Neural-network predictions (not simulated directly).

ML-r2SCAN meta-GGA run on YMg3Ti12Th4N12 in Fmm2 finished: bulk modulus = 155 GPa
ML-r2SCAN meta-GGA run on MgAl2SnN4 in I-4 finished: bulk modulus = 169 GPa
ML-r2SCAN meta-GGA run on Sc4Co2Ga5 in P2/m finished: bulk modulus = 86 GPa
ML-r²SCAN+U run on Li2Cd23O24 in R-3m finished: bulk modulus = 136 GPa
ML-r²SCAN+rVV10 run on CdIn2Se2S2 in C2 finished: bulk modulus = 35.0 GPa
ML-r2SCAN meta-GGA run on MoCo2Zn2 in Cmmm finished: bulk modulus = 154 GPa
ML-r2SCAN meta-GGA run on LaPO4 in Ia-3d finished: bulk modulus = 122 GPa
ML-r²SCAN+rVV10 run on VNbO5 in P2_1/c finished: bulk modulus = 54 GPa
ML-r2SCAN meta-GGA run on Mg3GeC in Cmcm finished: bulk modulus = 71 GPa
ML-r2SCAN meta-GGA run on Th3Ni4P4 in Immm finished: bulk modulus = 154 GPa
ML-r2SCAN meta-GGA run on Co2BeZn in P4/mmm finished: bulk modulus = 162 GPa
ML-r²SCAN+rVV10 run on ZnNF·NF3 in P2_1/c finished: bulk modulus = 22.8 GPa
ML-r2SCAN meta-GGA run on Co2PtGa3 in R3m finished: bulk modulus = 172 GPa
ML-r2SCAN meta-GGA run on SrSc2Pd3 in P4/mmm finished: bulk modulus = 82 GPa
ML-r2SCAN meta-GGA run on Ba3Cr2Si4O14 in Amm2 finished: bulk modulus = 97 GPa
ML-r2SCAN meta-GGA run on FeCoP2 in P21/c finished: bulk modulus = 213 GPa
ML-r2SCAN meta-GGA run on Tb4Zn5Ge6 in Cmc2_1 finished: bulk modulus = 83 GPa
ML-r2SCAN meta-GGA run on Mg6AlBi in Amm2 finished: bulk modulus = 42.9 GPa
ML-r²SCAN+rVV10 run on Cs3Rb2Y15F50 in Pm finished: bulk modulus = 76 GPa
ML-r²SCAN+rVV10 run on Cd2V2O7 in P-3m1 finished: bulk modulus = 96 GPa
ML-r2SCAN meta-GGA run on SrAgCuGeS4 in P3_1 finished: bulk modulus = 58 GPa
ML-r2SCAN meta-GGA run on Ca2NbPd2Ga3 in Cm finished: bulk modulus = 75 GPa
ML-DFT (PBEsol) run on CdZn4As3 in P4/mmm finished: bulk modulus = 62 GPa
ML-r²SCAN+rVV10 run on MgAlNOF6 in Ima2 finished: bulk modulus = 58 GPa